# Neural-network predictions for possibly hypothetical materials (not simulated directly)

When triclinic Al6Zn2AgRh3 (P-1) is calculated with ML-r²SCAN, the ρλ is 17 ×10⁻¹⁶ Ω m².
We ran ML-r²SCAN on orthorhombic Ba2Au3Zn (Pmm2) and found that its ρλ is 18 ×10⁻¹⁶ Ω m².
When tetragonal Mg3AuO6 (I4/mmm) is calculated with ML-r²SCAN, the ρλ is 37 ×10⁻¹⁶ Ω m².
We ran ML-r²SCAN on monoclinic Mg5Ag3Sn2Pd8 (C2) and found that its ρλ is 14 ×10⁻¹⁶ Ω m².
When tetragonal Cu4GeZn5 (P4/mmm) is calculated with ML-r²SCAN, the ρλ is 9 ×10⁻¹⁶ Ω m².
We ran ML-r²SCAN on trigonal Sr3ScHf2S9 (P-3m1) and found that its ρλ is 52 ×10⁻¹⁶ Ω m².
When orthorhombic AlPt2 (Cmcm) is calculated with ML-r²SCAN, the ρλ is 14 ×10⁻¹⁶ Ω m².
When tetragonal MgPd2Ag (I4/mmm) is calculated with ML-r²SCAN, the ρλ is 12 ×10⁻¹⁶ Ω m².